Calculated results with some random noise added

approximate HSE06 run on rutile TiO2, V_O vacancy (remark: sensitive to the host's soft mode) finished: transition level below conduction band (+2/+1) = 0.07 eV